# A fitted model's guesses for real and hypothetical materials (not simulated directly)

[ML-r2SCAN] YRhCuAu in Pmmm, No. 47: estimated band gap E_g = 0.0 eV